However they are worded, all statements below give machine-learned estimates of the named method's results, not calculations or measurements. Some random noise has been added.

Density functional theory with ML-predicted HSE06 puts the binding energy (drop in energy from two distant neutral defects to one neutral pair) for the nearest-neighbour pair of Ru at a site normally held by Si and the V_Si defect in SiGe at about 0.3 eV.
The value we adopt for the ML-predicted HSE06 total binding energy (fully separated minus clustered, neutral charge states throughout) of the dopant-decorated vacancy AsGa2V in silicon is 4.68 eV.
The interstitial binding energy (relative to the existing neutral cluster and a distant neutral interstitial, positive if bound) that ML-predicted HSE06 assigns to interstitial Na attached to a cluster of four Bi substituted next to a vacancy in germanium is 0.8 eV.
Property: pair stabilization energy (energy saved by combining two neutral defects into a neutral complex); system: a single O atom replacing Ge and substitutional Mg on the Si site side by side in SiGe; ML-predicted HSE06 value: 2.9 eV.
This section concerns a pair of adjacent defects in SiGe (F-43m) comprising a single C interstitial and one Li atom in place of a host Ge atom, whose binding energy (separated minus paired, all defects neutral) in ML-predicted HSE06 is 4.0 eV.
Applied to a single MgAl2V defect in Si, ML-predicted HSE06 gives the cluster binding energy (isolated neutral vacancy and dopants minus the neutral cluster) as about 4.5 eV.
ML-predicted HSE06 puts the neutral-state binding energy for the Co_Ge substitutional defect adjacent to the C_Ge substitutional defect in SiGe (F-43m) at 0.1 eV.
The short answer is that the ML-predicted HSE06 neutral-pair binding energy (positive when the pair is more stable than its separate neutral parts) for La on the Si sublattice with a single Pd interstitial as its nearest neighbour in silicon is 2.16 eV.
We report the ML-predicted HSE06 neutral-state binding energy for the Cd_Ge substitutional defect adjacent to substitutional W on the Si site in SiGe, ordered as zinc blende (the real alloy is random) as 0.1 eV.
In this work, the total binding energy (neutral cluster relative to all its separate neutral parts, positive if bound) for a single BeTe3V defect in silicon at the ML-predicted HSE06 level is 10.52 eV.
For a vacant site bordered by three Mg and one Te in substitutional positions in Ge, ML-predicted HSE06 gives the cluster binding energy (isolated neutral vacancy and dopants minus the neutral cluster) as 5.4 eV.
The entry for a single Ni interstitial added to a vacancy with three Al on neighbouring lattice sites in germanium (remark: all defects neutral) records the ML-predicted HSE06 incremental interstitial binding energy as 2.06 eV.
Density functional theory with ML-predicted HSE06 puts the pairing energy (isolated neutral defects minus neutral pair, positive if bound) for an interstitial Na atom directly beside Co on the Ge sublattice in Ge at 1.21 eV.
The ML-predicted HSE06 result for the neutral binding energy (referenced to the two isolated neutral defects, positive if pairing is favoured) of the Ti interstitial directly beside one Cu atom in place of a host Si atom in silicon is 2.58 eV.
In ML-predicted HSE06, the pair binding energy (neutral charge states, negative if unbound) associated with the nearest-neighbour pair of Zn at a site normally held by Si and Mn on the Ge sublattice in SiGe, ordered as zinc blende (the real alloy is random) is about 0.6 eV.
